Provenance: each value below was estimated by a machine-learned model emulating the named method, and none was calculated or measured. Some random noise has been added.

According to ML-estimated HSE06, the association energy (neutral defects, energy cost of separating the pair) for a S–W defect pair (S_Si–W_Ge) in zinc-blende Si0.5Ge0.5 (an ordered alloy) equals about 2.4 eV.
According to ML-estimated r2SCAN, the interface segregation energy (lowest-energy interface site minus semiconductor bulk site) for the W_i defect at the interface of ZrSi (FeB type) on Ge(001) (remark: an idealized interface) equals about -4.5 eV.
We report the ML-estimated HSE06 binding energy of the complex for neutral pair from neutral constituents (positive if bound) for a complex of a Bi-for-As substitution and a Bi-for-As substitution in B3 aluminum arsenide as -0.1 eV.
When Y on B's site next to interstitial W in h-BN (P63/mmc) is treated with ML-estimated HSE06, the complex binding energy (neutral defects, energy released on pairing) is 1.3 eV.
Turning to Bi(0001) bonded to baddeleyite-structured ZrO$_2$($\bar{1}$11) with 3.0e14 atoms/cm² of C in between (remark: not checked against measurements), the ML-estimated r2SCAN work of separation (relaxed, with the impurity staying on whichever surface gives the lower energy) amounts to 0.2 J m⁻².
Q: What is the ML-estimated r2SCAN energy of segregation (dopant at the optimal interface site minus dopant in the semiconductor) for Si at a site normally held by Ge at the interface between Ga$_2$O$_3$ and Ge(001) (remark: an idealized interface; a learned potential made the glass)? A: -2.0 eV.
If ML-estimated r²SCAN+rVV10 is used for Ir(001) on Pd$_2$Si(0001) with Zr at a coverage of 0.80 ML between them (remark: this method has passed no lab check, and failed one on pairs that react), the resulting relaxed separation energy per unit area is 4.23 J m⁻².
In ML-estimated HSE06, the pair binding energy (neutral pair from neutral constituents, > 0 is attractive) associated with the C–Pt complex (C<sub>O</sub>–Pt<sub>La</sub>) in rhombohedral lanthanum aluminium oxide is 1.66 eV.
If you need the pair binding energy for neutral pair from neutral constituents (energy released on pairing) for a complex of O in an interstitial position and Ge-site Ni in zinc-blende Si0.5Ge0.5 (F-43m, alloy in an ordered configuration), ML-estimated HSE06 gives 0.3 eV.
Evaluating the complex binding energy for neutral defects (positive = bound) for As on the O site next to a Be-site vacancy in bromellite (beryllium oxide) with ML-estimated HSE06 gives about 7.2 eV.
